Estimated by a model fitted to DFT

Task: estimate the surrogate r²SCAN+rVV10 result for Im-3m Cs(100) on C2/c Li3TaO4(001) (remark: this method failed a lab check: work of separation).
Answer: work of separation 0.53 J/m2

Task: estimate the surrogate r²SCAN+rVV10 result for Bi(01-12) on Nb(100).
Answer: work of separation 2.97 J/m2

Q: What does surrogate r²SCAN+rVV10 give for TaMoN(001) on Cu2MgSiS4(010) (remark: this method failed a lab check: work of separation)?
A: The work of separation is 0.91 J/m2.

Q: What does surrogate r²SCAN+rVV10 give for Pm-3m NiAl(110) on Pnma SrGd2O4(001) (remark: this method failed a lab check: work of separation)?
A: The work of separation is 1.17 J/m2.

Task: estimate the surrogate r²SCAN+rVV10 result for TiTc(110) on InNbO4(110) (remark: this method failed a lab check: work of separation).
Answer: work of separation 2.41 J/m2

Task: estimate the surrogate r²SCAN+rVV10 result for NbIr(100) on TaSi2(10-10).
Answer: work of separation 4.56 J/m2

Task: estimate the surrogate r²SCAN+rVV10 result for PrMg2(111) on NdHg(111).
Answer: work of separation 1.9 J/m2

Q: What does surrogate r²SCAN+rVV10 give for the Rh(001)/C-terminated W2C(110) (ζ-Fe2N structure) interface (remark: this method has passed no lab check, and failed one on pairs that react)?
A: The work of separation is 4.32 J/m2.

Q: What does surrogate r²SCAN+rVV10 give for Cmcm YSi(001) on Pnma Cr3C(001)?
A: The work of separation is 3.42 J/m2.

Q: What does surrogate r²SCAN+rVV10 give for Nb5N6(10-10) on Cr(110)?
A: The work of separation is 3.65 J/m2.

Q: What does surrogate r²SCAN+rVV10 give for CoGe(001) on Zr5Te6(10-10)?
A: The work of separation is 2.36 J/m2.

Task: estimate the surrogate r²SCAN+rVV10 result for Pt3Si(110) on KAgO(101) (remark: this method failed a lab check: work of separation).
Answer: work of separation 1.13 J/m2